Within ML-r2SCAN with HSE06's shift, Si–Zn–Sr–O glass (19.7 at.% Si, 16.5 at.% Zn, 4 at.% Sr and 59.8 at.% O) (remark: a learned potential made the glass; this method failed a lab check) is found to have an index of refraction at 633 nm of 1.658.

Within ML-r2SCAN with HSE06's shift, Si–Nb–O glass (19.4 at.% Si, 11.9 at.% Nb and 68.7 at.% O) (remark: a learned potential made the glass; this method failed a lab check) is found to have an index of refraction at 633 nm of 1.703.

Si–La–B–O glass (20.8 at.% Si, 8.6 at.% La, 6.5 at.% B and 64.2 at.% O) was studied in ML-r2SCAN with HSE06's shift (remark: a learned potential made the glass; this method failed a lab check), where its index of refraction at 633 nm equals 1.641.

Within ML-r2SCAN with HSE06's shift, Sn–Al–O glass (18.2 at.% Sn, 18.2 at.% Al and 63.6 at.% O) (remark: a learned potential made the glass; this method failed a lab check) is found to have an index of refraction at 633 nm of 1.901.

Within ML-r2SCAN with HSE06's shift, amorphous Bi67Ta25Zr8 oxide (remark: a learned potential made the glass; this method failed a lab check) is found to have an index of refraction at 633 nm of 2.313.

Within ML-r2SCAN with HSE06's shift, Y–Ge–Al–Ga–O glass (17.2 at.% Y, 9.2 at.% Ge, 8 at.% Al, 3.8 at.% Ga and 61.8 at.% O) (remark: a learned potential made the glass; this method failed a lab check) is found to have an index of refraction at 633 nm of 1.870.

Within ML-r2SCAN with HSE06's shift, B–Nb–Ta–Mg–O glass (26.9 at.% B, 4.5 at.% Nb, 3.4 at.% Ta, 2.6 at.% Mg and 62.6 at.% O) (remark: a learned potential made the glass; this method failed a lab check) is found to have an index of refraction at 633 nm of 1.683.

Within ML-r2SCAN with HSE06's shift, Nb–B–O glass (21.9 at.% Nb, 9.4 at.% B and 68.8 at.% O) (remark: a learned potential made the glass; this method failed a lab check) is found to have an index of refraction at 633 nm of 1.996.

Within ML-r2SCAN with HSE06's shift, TaNH glass (atomic ratio Ta:N:H = 78:15:7, ρ = 2.318 g/cm³) (remark: a learned potential made the glass; this method failed a lab check) is found to have an index of refraction at 633 nm of 2.69.

Within ML-r2SCAN with HSE06's shift, amorphous Zn40Hf32Si28 oxide (remark: a learned potential made the glass; this method failed a lab check) is found to have an index of refraction at 633 nm of 1.852.

Within ML-r2SCAN with HSE06's shift, Si–Ga–In–Sn–O glass (11.7 at.% Si, 10.6 at.% Ga, 8.8 at.% In, 5.5 at.% Sn and 63.4 at.% O) (remark: a learned potential made the glass; this method failed a lab check) is found to have an index of refraction at 633 nm of 1.816.

Within ML-r2SCAN with HSE06's shift, Zn–Al–In–O glass (20.3 at.% Zn, 14.5 at.% Al, 9.3 at.% In and 55.9 at.% O) (remark: a learned potential made the glass; this method failed a lab check) is found to have an index of refraction at 633 nm of 1.904.